Estimates, from a fitted model

# ML-estimated Young's modulus [GPa]; ML-estimated highest optical mode frequency [cm⁻¹]
Ti1.76Ta6.24O0.02 = 150 230
B5.94N0.06O = 463 1180
Fm-3m Ti0.5V0.5C = 482 698
CdSiTe = 53 379
Yb3NbO7 = 197 817
Sc0.5Zn0.5N (scandium zinc nitride) = 241 702
Er1.8Al0.2Ge2O7 = 168 903
Zr3Si0.34Ge0.66C2 = 279 618
V8Hf2C9N = 408 828
intermetallic Al0.97Zn0.03 = 83 322
Nb0.98Ti0.02FeSb (niobium titanium iron antimonide) = 224 276
Tm3Co2.41Si1.59 (thulium cobalt silicide) = 137 348
V0.9S0.1 (vanadium sulfide) = 190 446
intermetallic AlFeCo = 204 371
Ta0.033Ti0.65V0.24Cr0.077C = 456 724
Hf3MnAl2C2 (hafnium manganese aluminum carbide) = 253 613
Ta0.06V0.94C (tantalum vanadium carbide) = 458 694
Y3AlN (yttrium aluminum nitride) = 177 428
intermetallic Hf2.06Pd2Sn0.94 (P42/mnm) = 163 215
Ti0.36Ta0.43V0.2079Al0.0021O = 276 623
Mg3.2Ni16Ge9.8 (magnesium nickel germanide) = 149 340
chromium trihydride (CrH3) = 145 1784
Er0.667Yb0.667Lu0.667Si2O6.97S0.03 = 193 1070
Ca2IN = 88 424
GaFe3As (gallium iron arsenide) = 154 334
intermetallic GdNiMo = 111 240
intermetallic GdTi2 (P6/mmm) = 82 218
intermetallic BiAg2 (Fd-3m) = 59 137
EuNi2As1.3P0.7 = 120 326
Aem2 YAsSi2O8 = 182 1075
Gd2In2O7Sr = 167 663
HHfCN = 184 2532